Task: estimate the ML-r2SCAN result for HfZr14Ti (Amm2, #38).
Answer: formation energy 0.07 eV atom⁻¹

Task: estimate the ML-HSE06 result for the (01-1) surface of C10H16O5 (P-1) (from the bulk band edges).
Answer: ionization potential 6.47 eV

Q: What does ML-r2SCAN+rVV10 give for a-Ge33S37Se26Te4 (remark: a learned potential made the glass)?
A: The E-modulus is 16.5 GPa.

Q: What does ML-r2SCAN+rVV10 give for ReOBr4 (I4/m, #87)?
A: The estimated electronic band gap is 0.31 eV.

Q: What does ML-r2SCAN give for the dilute limit of Si doping in Al (aluminum) (P6_3/mmc, #194)?
A: The heat of solution with respect to the pure elemental solute is 0.67 eV.

Q: What does ML-r2SCAN give for RbGd(TeO4)2·H2O (P2_1/c, #14)?
A: The estimated electronic band gap is 3.40 eV.

Q: What does ML-r2SCAN+rVV10 with HSE06 band edges give for monolayer GeSe on Zn(10-10) (remark: this method failed a lab check)?
A: The φBn is 0.85 eV.

Task: estimate the ML-r2SCAN result for Zr7Ta2Co3SiMo6 (P3m1, #156).
Answer: B0 174 GPa

Q: What does ML-r2SCAN+rVV10 and HSE06 give for C8H10CoN12 (P-1, #2)?
A: The electronic dielectric constant is 3.02.

Q: What does ML-r2SCAN give for a dilute Cu solute in Gd (Im-3m)?
A: The heat of solution with respect to the pure elemental solute is 0.32 eV.

Q: What does ML-r2SCAN+rVV10 give for amorphous Sb30Ga14Te56 (remark: a learned potential made the glass)?
A: The formation energy E_f is -0.09 eV atom⁻¹.

Task: estimate the ML-r2SCAN result for the amorphous SiO2/HfO2 interface modified by an oxide layer of 50 at.% B and 50 at.% La on a cation basis (remark: a learned potential made the glass; this method failed a lab check; the HfO2 is largely crystalline).
Answer: threshold voltage shift ΔVth -0.466 V

Q: What does ML-r2SCAN give for RhSn on a diamond (100) substrate?
A: The energy per unit interface area is 4.47 J/m^2.

Q: What does ML-r2SCAN give for PrZr2Si2 (Cmc2_1, #36)?
A: The formation energy is -0.77 eV atom⁻¹.

Q: What does ML-r2SCAN give for amorphous Hf79Si11Cu10 (remark: a learned potential made the glass)?
A: The ρ is 12.91 g/cm^3.

Q: What does ML-HSE06+SOC give for the junction between AlAs1−xPx (x = 0.75) and InxAl1−xAs (x = 0.75) on a (110) GaAs substrate (remark: this method failed a lab check)?
A: The ΔEv (AlAs0.25P0.75 relative to In0.75Al0.25As) is -0.98 eV.

Q: What does ML-r2SCAN give for AsGa7Nb8O32 (Cm)?
A: The ion-clamped dielectric constant (r²SCAN) is 4.44.

Task: estimate the ML-PBEsol result for Zr2NbVGa (I4mm).
Answer: formation energy -0.18 eV atom⁻¹

Q: What does ML-r2SCAN+rVV10 with HSE06 band edges give for a film of Co2FeAl (110) on AgGaS2 (101) (remark: this method failed a lab check)?
A: The φBn is 0.83 eV.

Task: estimate the ML-r2SCAN result for Ta3Zr3B4 (P-42_1m, #113).
Answer: B0 203 GPa

Task: estimate the ML-rev-vdW-DF2 result for BaCa2Br6 (P-31m, #162).
Answer: estimated electronic band gap 4.65 eV

Task: estimate the ML-r2SCAN+U result for Sr2FeRuO6 (Fm-3m, #225) (remark: without LO-TO splitting).
Answer: top zone-centre optical mode 779 cm-1

Q: What does ML-r2SCAN and r2SCAN+rVV10 give for Nb3Se2S4Cl6 (P-1)?
A: The static dielectric constant κ is 6.6.

Task: estimate the ML model of the study of adsorption in HSE06+D4 (starting from r2SCAN+rVV10's structures) result for the (001) surface of FeZn3Te4 (Pmn21).
Answer: O adsorption energy (HSE06+D4) 1.72 eV